Learned estimates of DFT results:

Y₈MnFe₄Sc₂GaO₂₄ in P2₁/c, #14 / ML-r2SCAN meta-GGA / total (electronic + ionic) dielectric constant: 22
TlHgCuAs₂S₅ in P1̄, #2 / ML-r²SCANh / total (electronic + ionic) dielectric constant: 17
NiLaFeNbO₆ in Pc, #7 / ML-r²SCAN+U and HSE06 / total (electronic + ionic) dielectric constant: 24
Ce₂YPaO₈ in I4̄m2, #119 / ML-r2SCAN meta-GGA / total (electronic + ionic) dielectric constant: 30
Ra2MgMoO6 in Fm-3m / ML-r²SCAN+U / total (electronic + ionic) dielectric constant: 24
LuHfTaO₆ in P2₁2₁2₁, #19 / ML-HSE06 hybrid DFT / total (electronic + ionic) dielectric constant: 22
La₂NiGaO₆ in P1̄, #2 / ML-r²SCAN+U and HSE06 / total (electronic + ionic) dielectric constant: 25
Ba₂TmInSe₅ in Cmc2₁, #36 / ML-r²SCAN+rVV10 / total (electronic + ionic) dielectric constant: 13
K2ThF6 in P-62m / ML-r²SCAN and HSE06 / total (electronic + ionic) dielectric constant: 8
B₃O₃N in P6₃/mmc, #194 / ML-r2SCAN meta-GGA / total (electronic + ionic) dielectric constant: 4.4
Ti₂SeO₃ in C2/m, #12 / ML-r²SCAN and r²SCAN+rVV10 / total (electronic + ionic) dielectric constant: 53
FeNbO4 in P2/c / ML-r²SCAN+U and HSE06 / total (electronic + ionic) dielectric constant: 30
GeNF in P2/m, #10 / ML-r2SCAN meta-GGA / total (electronic + ionic) dielectric constant: 8
ordered In₀.₂₅Ga₀.₇₅N in Pmn2₁, #31 / ML-r²SCAN and r²SCAN+rVV10 / total (electronic + ionic) dielectric constant: 11
Ca₃In₂As₄ in Pnnm, #58 / ML-r2SCAN meta-GGA / total (electronic + ionic) dielectric constant: 20
BYO2Se in P21/m / ML-r2SCAN meta-GGA / total (electronic + ionic) dielectric constant: 11